Estimates for ideal, clean interfaces

crystal & functional & remark & work of separation [J/m²] \\
\hline
tetragonal Cu$_{2}$ZnGeTe$_{4}$(001) covered by hexagonal WC(10-10) & estimated r²SCAN+rVV10 & this method failed a lab check: work of separation & 1.2 \\
P63/mmc Tm(10-10) on R-3m B6O(01-12) & estimated r²SCAN+rVV10 & this method failed a lab check: work of separation & 4.1 \\
cubic ScRh$_{3}$(111) covered by cubic PtSn$_{2}$(111) & estimated r²SCAN+rVV10 & - & 2.7 \\
I4/mmm HfH2(101) on P63/mmc Zr(10-11) & estimated r²SCAN+rVV10 & - & 3.1 \\
cubic BP(110) covered by cubic Nb(100) & estimated r²SCAN+rVV10 & this method failed a lab check: work of separation & 3.3 \\
SiO$_{2}$(001) (I-42d) covered by cubic NdHg(110) & estimated r²SCAN+rVV10 & this method failed a lab check: work of separation & 2.3 \\
cubic TbNiSb(110) covered by tetragonal Hf$_{2}$Si(001) & estimated r²SCAN+rVV10 & this method failed a lab check: work of separation & 3 \\
Pm-3m ScPd3(111) on P-6m2 WC(10-10) & estimated r²SCAN+rVV10 & - & 3.7 \\
tetragonal Ba$_{2}$ZnN$_{2}$(101) covered by tetragonal NbIr(110) & estimated r²SCAN+rVV10 & this method failed a lab check: work of separation & 1.9 \\
cubic CoAl(110) covered by rhombohedral Bi(01-12) & estimated r²SCAN+rVV10 & - & 1.9 \\
tetragonal Cu$_{2}$CdGeTe$_{4}$(001) covered by monoclinic Li$_{3}$TaO$_{4}$(001) & estimated r²SCAN+rVV10 & - & 0.6 \\
Pm-3m SrTl(110) on R3m InSe(0001) & estimated r²SCAN+rVV10 & this method failed a lab check: work of separation & 0.6 \\
cubic NaCl(100) covered by cubic LuS(100) & estimated r²SCAN+rVV10 & this method failed a lab check: work of separation & 0.9 \\
cubic ScRh$_{3}$(111) covered by cubic Fe$_{3}$Si(111) & estimated r²SCAN+rVV10 & - & 4.1 \\
cubic NbRuSb(100) covered by cubic TbHg(110) & estimated r²SCAN+rVV10 & this method failed a lab check: work of separation & 2.5 \\
trigonal TiTe$_{2}$(0001) covered by monoclinic HfTe$_{3}$(001) & estimated r²SCAN+rVV10 & - & 0.3 \\
TiO$_{2}$(110) (P4$_{2}$/mnm) covered by TaN(10-10) (P-6m2) & estimated r²SCAN+rVV10 & this method failed a lab check: work of separation & 1.2 \\
cubic SrHg(100) covered by cubic FeCo(110) & estimated r²SCAN+rVV10 & - & 2.3 \\
cubic Ta(111) covered by tetragonal Co$_{2}$B(101) & estimated r²SCAN+rVV10 & - & 4.9 \\
cubic ZnS(110) covered by cubic PaAs(100) & estimated r²SCAN+rVV10 & this method failed a lab check: work of separation & 0.9 \\
tetragonal CdSnP$_{2}$(110) covered by monoclinic TaSe$_{3}$(10-2) & estimated r²SCAN+rVV10 & this method failed a lab check: work of separation & 0.5 \\
P21 Te2O5(100) on Pnnm Bi2O2S(021) & estimated r²SCAN+rVV10 & - & 0.6 \\
P63/mmc Er(0001) on Fd-3m LaRh2(111) & estimated r²SCAN+rVV10 & - & 2.9 \\
P3221 SiO2(10-11) on R-3m NaYS2(10-11) & estimated r²SCAN+rVV10 & - & 1.3 \\
cubic La$_{2}$Sn$_{2}$O$_{7}$(100) covered by rhombohedral KLaO$_{2}$(10-14) & estimated r²SCAN+rVV10 & - & 1.3 \\
tetragonal Nb$_{4}$N$_{5}$(100) covered by cubic TaC(100) & estimated r²SCAN+rVV10 & - & 2 \\
cubic CsF(100) covered by tetragonal CaO$_{2}$(001) & estimated r²SCAN+rVV10 & - & 0.4 \\
P4/mmm CoPt(001) on Fm-3m NaCl(110) & estimated r²SCAN+rVV10 & this method failed a lab check: work of separation & 0.8 \\
cubic Cr(100) covered by hexagonal Cr$_{2}$AlC(0001) & estimated r²SCAN+rVV10 & - & 4.3 \\
tetragonal CaO$_{2}$(001) covered by cubic TaN(100) & estimated r²SCAN+rVV10 & this method failed a lab check: work of separation & 2.6 \\
orthorhombic LaGaO$_{3}$(100) covered by orthorhombic Ir$_{2}$Si(010) & estimated r²SCAN+rVV10 & this method failed a lab check: work of separation & 1.9 \\
orthorhombic Ba$_{3}$P$_{4}$(100) covered by cubic TaN(100) & estimated r²SCAN+rVV10 & this method failed a lab check: work of separation & 1.2 \\